According to ML-r2SCAN+D3, amorphous germanium-silicon-arsenic-selenium-sulfur (33 at.% Ge, 16 at.% Si, 10 at.% As, 34 at.% Se and 7 at.% S) (remark: a learned potential made the glass) has a formation energy of -0.11 eV/atom.
At the ML-DFT (r2SCAN) level, amorphous Si-Sr-Ta-O (cation ratio Si:Sr:Ta = 66:29:5) (remark: a learned potential made the glass) shows a formation energy of -3.04 eV/atom.
According to ML-r2SCAN+D3, amorphous Sb24Ge15Si7Se54 (remark: a learned potential made the glass) has a formation energy of -0.17 eV/atom.
At the ML-r2SCAN+D3 level, amorphous germanium-silicon-antimony-selenium (56 at.% Ge, 17 at.% Si, 4 at.% Sb and 23 at.% Se) (remark: a learned potential made the glass) shows a formation energy of -0.07 eV/atom.
At the ML-DFT (r2SCAN) level, amorphous Si14.4Al11.7La11.7O58.4N3.7 (remark: a learned potential made the glass) shows a formation energy of -3.14 eV/atom.
According to ML-r2SCAN+D3, amorphous As28Si21Se51 (remark: a learned potential made the glass) has a formation energy of -0.20 eV/atom.
According to ML-r2SCAN+D3, amorphous germanium-arsenic-selenium (9 at.% Ge, 46 at.% As and 45 at.% Se) (remark: a learned potential made the glass) has a formation energy of -0.02 eV/atom.
According to ML-r2SCAN+D3, amorphous As11Te89 (remark: a learned potential made the glass) has a formation energy of 0.12 eV/atom.
At the ML-r2SCAN+D3 level, amorphous arsenic-selenium (71 at.% As and 29 at.% Se) (remark: a learned potential made the glass) shows a formation energy of 0.06 eV/atom.
At the ML-r2SCAN+D3 level, amorphous silicon-arsenic-antimony-selenium-sulfur (9 at.% Si, 32 at.% As, 4 at.% Sb, 4 at.% Se and 51 at.% S) (remark: a learned potential made the glass) shows a formation energy of -0.21 eV/atom.
At the ML-r2SCAN+D3 level, amorphous germanium-arsenic-selenium (23 at.% Ge, 10 at.% As and 67 at.% Se) (remark: a learned potential made the glass) shows a formation energy of -0.13 eV/atom.
At the ML-DFT (r2SCAN) level, amorphous Si39Y38La23 oxynitride with 24% N (remark: a learned potential made the glass) shows a formation energy of -2.97 eV/atom.
According to ML-DFT (r2SCAN), amorphous Si81La13Sr6 oxynitride with 34% N (remark: a learned potential made the glass) has a formation energy of -2.35 eV/atom.
According to ML-DFT (r2SCAN), amorphous Mg54Ge39Ti7 oxide (remark: a learned potential made the glass) has a formation energy of -2.57 eV/atom.
According to ML-DFT (r2SCAN), amorphous Ta-Si-Al-O (cation ratio Ta:Si:Al = 37:38:25) (remark: a learned potential made the glass) has a formation energy of -2.96 eV/atom.
At the ML-DFT (r2SCAN) level, amorphous Al-Si-Ti-O (cation ratio Al:Si:Ti = 47:44:9) (remark: a learned potential made the glass) shows a formation energy of -3.02 eV/atom.
According to ML-DFT (r2SCAN), amorphous Si78Y12Ti5Al5 oxide (remark: a learned potential made the glass) has a formation energy of -3.03 eV/atom.
According to ML-r2SCAN+D3, amorphous gallium-germanium-arsenic-selenium (14 at.% Ga, 10 at.% Ge, 21 at.% As and 55 at.% Se) (remark: a learned potential made the glass) has a formation energy of -0.24 eV/atom.
At the ML-DFT (r2SCAN) level, amorphous Sb40Y35Zn25 oxide (remark: a learned potential made the glass) shows a formation energy of -2.46 eV/atom.
At the ML-r2SCAN+D3 level, amorphous tin-antimony-tellurium-selenium (6 at.% Sn, 8 at.% Sb, 55 at.% Te and 31 at.% Se) (remark: a learned potential made the glass) shows a formation energy of 0.01 eV/atom.
According to ML-DFT (r2SCAN), amorphous Si22Ta9.7Y1.7O58.7N8 (remark: a learned potential made the glass) has a formation energy of -2.69 eV/atom.
According to ML-r2SCAN+D3, amorphous gallium-germanium-tellurium (13 at.% Ga, 15 at.% Ge and 72 at.% Te) (remark: a learned potential made the glass) has a formation energy of -0.04 eV/atom.
According to ML-DFT (r2SCAN), amorphous Si16.6Ta13.8Al4.9O44N20.7 (remark: a learned potential made the glass) has a formation energy of -2.25 eV/atom.
At the ML-DFT (r2SCAN) level, amorphous Si91Y9 oxynitride with 16% N (remark: a learned potential made the glass) shows a formation energy of -2.62 eV/atom.
According to ML-r2SCAN+D3, amorphous germanium-silicon-antimony-selenium (8 at.% Ge, 4 at.% Si, 6 at.% Sb and 82 at.% Se) (remark: a learned potential made the glass) has a formation energy of -0.07 eV/atom.
At the ML-DFT (r2SCAN) level, amorphous Al54Sr41Ta5 oxide (remark: a learned potential made the glass) shows a formation energy of -3.18 eV/atom.
At the ML-DFT (r2SCAN) level, amorphous Si53Ta47 oxynitride with 33% N (remark: a learned potential made the glass) shows a formation energy of -2.20 eV/atom.
At the ML-r2SCAN+D3 level, amorphous As22Te56Se22 (remark: a learned potential made the glass) shows a formation energy of 0.08 eV/atom.
At the ML-DFT (r2SCAN) level, amorphous Si-Al-Y-O (cation ratio Si:Al:Y = 55:33:12) (remark: a learned potential made the glass) shows a formation energy of -3.08 eV/atom.
At the ML-DFT (r2SCAN) level, amorphous Si44Ti29Y27 oxide (remark: a learned potential made the glass) shows a formation energy of -3.21 eV/atom.
According to ML-DFT (r2SCAN), amorphous Ta-La-Si-O (cation ratio Ta:La:Si = 46:37:17) (remark: a learned potential made the glass) has a formation energy of -3.26 eV/atom.
At the ML-DFT (r2SCAN) level, amorphous Si19La10.9Mg8.9Ti1.6O45.9N13.7 (remark: a learned potential made the glass) shows a formation energy of -2.73 eV/atom.